Machine-learning estimates, not calculations

estimated HSE gives the Na-F pair (Na_Ga–F_i) in wurtzite gallium nitride an E_bind ((Na_Ga-F_i)′ formed from Na_Ga′ + F_i^×, positive if bound) of 1.72 eV.
ML-estimated HSE gives the Ga-P pair (Ga_Si–P_Si) in β-silicon nitride an E_bind ((Ga_Si-P_Si)^× formed from Ga_Si′ + P_Si^•, positive if bound) of 0.75 eV.
ML-predicted HSE gives Ge on Al's site next to interstitial Cr in alpha-Al2O3 [R-3c] an E_bind ((Ge_Al-Cr_i)^•••• formed from Ge_Al^• + Cr_i^•••, positive if bound) of -1.39 eV.
estimated HSE gives the Ge-Cu pair (Ge_B–Cu_i) in h-boron nitride [P6_3/mmc] an E_bind ((Ge_B-Cu_i)^× formed from Ge_B′ + Cu_i^•, positive if bound) of 2.17 eV.
ML-estimated HSE predicts that K on Zn's site next to a vacancy of Ga in InGaZnO4 [P2/m] (an ordered alloy) has an E_bind (EF = Ev + Eg/2, positive if bound) of 1.43 eV.
ML-estimated HSE predicts that F on O's site next to interstitial Ni in monoclinic HfO2 [P21/c] has an E_bind ((F_O-Ni_i)^• formed from F_O^• + Ni_i^×, positive if bound) of 0.21 eV.
estimated HSE predicts that the Al-Al pair (Al_Si–Al_Si) in 4H-silicon carbide has an E_bind ((Al_Si-Al_Si)′′ formed from Al_Si′ + Al_Si′, positive if bound) of -0.52 eV.
ML-estimated HSE predicts that Re on La's site next to S on O's site in hexagonal La2O3 [P-3m1] has an E_bind (n-type limit, EF = Ec, positive if bound) of 1.04 eV.
ML-predicted HSE predicts that the Ca-Na pair (Ca_Si–Na_i) in alpha-quartz silica [P3_221] has an E_bind (neutral pair from neutral constituents, positive if bound) of 6.92 eV.
ML-HSE gives a pair made of N at an interstitial site and vanadium at an interstitial site in monoclinic zirconia an E_bind (Fermi level at the host's own trapped hole's level, positive if bound) of -1.08 eV.
ML-estimated HSE predicts that the Ta-C pair (Ta_Si–C_i) in diamond cubic silicon has an E_bind ((Ta_Si-C_i)′ formed from Ta_Si^× + C_i′, positive if bound) of 1.45 eV.
ML-HSE gives Ti on Al's site next to interstitial Ni in wurtzite AlN [P63mc] an E_bind ((Ti_Al-Ni_i)^• formed from Ti_Al^• + Ni_i^×, positive if bound) of 0.41 eV.
ML-estimated HSE predicts that the Be-Te pair (Be_C–Te_C) in cubic diamond (carbon) has an E_bind ((Be_C-Te_C)′ formed from Be_C′′ + Te_C^•, positive if bound) of 3.7 eV.
ML-estimated HSE gives the Cu-Li pair (Cu_Ga–Li_Ga) in cubic gallium arsenide an E_bind (EF = Ev + Eg/2, positive if bound) of -0.47 eV.